Estimated by a model fitted to DFT

baddeleyite-type HfO2, Na(Hf)–V(O)
functional: ML-predicted DFT-HSE06
remark: shallow levels aren't counted
transition level below conduction band (-2/-3): 0.47 eV